# Values estimated by a neural network (not first-principles results)

Compound & Functional & Unrelaxed work of separation [J/m²] \\
\hline
HfSiS contact to ML GeS & ML-r2SCAN+rVV10 & 0.3 \\
monolayer MoSSe (S side down) on Rh(100) & ML-r2SCAN+rVV10 & 1.9 \\
1T-TaS2 contact to ML GaSe & ML-r2SCAN+rVV10 & 0.3 \\
monolayer phosphorene on Tl(0001) & ML-r2SCAN+rVV10 & 0.5 \\
monolayer h-BN on PtTe & ML-r2SCAN+rVV10 & 0.3 \\
As(01-12) contact to ML TiS3 & ML-r2SCAN+rVV10 & 0.4 \\
Ga(010) contact to ML GeS & ML-r2SCAN+rVV10 & 1.1 \\
PtTe contact to ML GeSe & ML-r2SCAN+rVV10 & 0.4 \\
In(001) contact to ML Bi2Te3 & ML-r2SCAN+rVV10 & 0.4 \\
Mo(100) contact to ML h-BN & ML-r2SCAN+rVV10 & 1.5 \\
TiN(110) contact to ML α-In2Se3 (octahedral In down) & ML-r2SCAN+rVV10 & 3.1 \\
HfTe2 contact to ML MoSSe (Se side down) & ML-r2SCAN+rVV10 & 0.3 \\
Rh(100) contact to ML GeSe & ML-r2SCAN+rVV10 & 3.7 \\
TaC(100) contact to ML MoSSe (S side down) & ML-r2SCAN+rVV10 & 0.8 \\
HfTe2 contact to ML SnSe & ML-r2SCAN+rVV10 & 0.3 \\
monolayer WS2 on Ta(110) & ML-r2SCAN+rVV10 & 1.8 \\
AuIn2(111) contact to ML HfS2 & ML-r2SCAN+rVV10 & 0.5 \\
Ag(111) contact to ML PtS2 & ML-r2SCAN+rVV10 & 0.9 \\
Ir(110) contact to ML GaSe & ML-r2SCAN+rVV10 & 1.3 \\
NiAl(110) contact to ML PtSe2 & ML-r2SCAN+rVV10 & 1.1 \\
graphite contact to ML PdS2 & ML-r2SCAN+rVV10 & 0.3 \\
AuAl2(111) contact to ML MoSSe (S side down) & ML-r2SCAN+rVV10 & 0.8 \\
Tl(10-10) contact to ML phosphorene & ML-r2SCAN+rVV10 & 0.5 \\
monolayer BiOCl on Mg(0001) & ML-r2SCAN+rVV10 & 0.3 \\